Estimates for ideal, clean interfaces

P4/mbm V3B2(100) on Pnma Sb2Se3(100)
functional: ML-r2SCAN+rVV10
remark: this method failed a lab check: work of separation
interface separation energy: 2.7 J/m2

PbS(110) [Fm-3m]/CaIn<sub>2</sub>P<sub>2</sub>(10-10) [P6<sub>3</sub>/mmc] interface
functional: ML-r2SCAN+rVV10
interface separation energy: 0.5 J/m2

MgF<sub>2</sub>(101) [P4<sub>2</sub>/mnm]/NaMgF<sub>3</sub>(001) [Pnma] interface
functional: ML-r2SCAN+rVV10
interface separation energy: 0.7 J/m2

Sc-terminated ScB<sub>2</sub>(11−21) with a Pd(001) overlayer
functional: ML-r2SCAN+rVV10
remark: this method has passed no lab check, and failed one on pairs that react
work of interfacial separation per unit area: 3.9 J/m2

Im-3m K(111) on Pnma MgB4(100)
functional: ML-r2SCAN+rVV10
remark: this method failed a lab check: work of separation
interface separation energy: 1 J/m2

ZnO(11−20) with a Ce(111) overlayer
functional: ML-r2SCAN+rVV10
remark: this method failed a lab check: a work of adhesion's change between two substrates
work of interfacial separation per unit area: 2.4 J/m2

Pt<sub>3</sub>Si(110) [C2/m]/ZrO<sub>2</sub>(111) [Fm-3m] interface
functional: ML-r2SCAN+rVV10
remark: this method failed a lab check: work of separation
interface separation energy: 1.2 J/m2

NbB<sub>2</sub>(0001) [P6/mmm]/SrPd<sub>5</sub>(10-10) [P6/mmm] interface
functional: ML-r2SCAN+rVV10
interface separation energy: 4.8 J/m2

Pd<sub>3</sub>S(001) [Cmcm]/MoO<sub>3</sub>(100) [Pnma] interface
functional: ML-r2SCAN+rVV10
remark: this method failed a lab check: work of separation
interface separation energy: 1 J/m2

Pm-3m LaPd3(110) on Im-3m Nb(100)
functional: ML-r2SCAN+rVV10
interface separation energy: 4.1 J/m2

NbN(100) [Fm-3m]/TiB(101) [Pnma] interface
functional: ML-r2SCAN+rVV10
interface separation energy: 3.4 J/m2

Ta<sub>2</sub>C(0001) [P-3m1]/Sc<sub>5</sub>Ge<sub>3</sub>(0001) [P6<sub>3</sub>/mcm] interface
functional: ML-r2SCAN+rVV10
interface separation energy: 3.8 J/m2

Fd-3m YRh2(100) on R-3m CaGa2As2(10-14)
functional: ML-r2SCAN+rVV10
remark: this method failed a lab check: work of separation
interface separation energy: 2.2 J/m2

Zr<sub>3</sub>AlN(021) [Cmcm]/Ga<sub>2</sub>Te<sub>5</sub>(121) [I4/m] interface
functional: ML-r2SCAN+rVV10
remark: this method failed a lab check: work of separation
interface separation energy: 2.6 J/m2

Sn(100) [I4<sub>1</sub>/amd]/Ni(110) [Fm-3m] interface
functional: ML-r2SCAN+rVV10
interface separation energy: 3.2 J/m2

Ca(100) [Fm-3m]/Ta(110) [Im-3m] interface
functional: ML-r2SCAN+rVV10
interface separation energy: 1.9 J/m2

Bi<sub>2</sub>Ru<sub>2</sub>O<sub>7</sub>(111) [Fd-3m]/Y<sub>4</sub>C<sub>5</sub>(010) [Pbam] interface
functional: ML-r2SCAN+rVV10
interface separation energy: 3.7 J/m2

Ca(110) [Fm-3m]/Si<sub>3</sub>Ge(112) [P-4m2] [diamond structure (110)] interface
functional: ML-r2SCAN+rVV10
remark: this method failed a lab check: work of separation
interface separation energy: 2.8 J/m2

PdAs<sub>2</sub>(100) [Pa-3]/Al(111) [Fm-3m] interface
functional: ML-r2SCAN+rVV10
interface separation energy: 1.6 J/m2

P6/mmm YSi2(10-10) on R-3 ZnSnF6(11-20)
functional: ML-r2SCAN+rVV10
remark: this method failed a lab check: work of separation
interface separation energy: 0.7 J/m2

FePd(001) [P4/mmm]/ZrS<sub>2</sub>(0001) [P-3m1] interface
functional: ML-r2SCAN+rVV10
remark: this method failed a lab check: work of separation
interface separation energy: 2.4 J/m2

Cu<sub>2</sub>SnS<sub>3</sub>(010) [Cc]/LaAlO<sub>3</sub>(10-14) [R-3c] interface
functional: ML-r2SCAN+rVV10
interface separation energy: 1.1 J/m2

HfTe<sub>3</sub>(001) [P2<sub>1</sub>/m]/BaZnO<sub>2</sub>(10-12) [P3<sub>1</sub>21] interface
functional: ML-r2SCAN+rVV10
remark: this method failed a lab check: work of separation
interface separation energy: 0.4 J/m2

Pt(111) [Fm-3m]/SrO(100) [Fm-3m] interface
functional: ML-r2SCAN+rVV10
remark: this method failed a lab check: work of separation
interface separation energy: 1.2 J/m2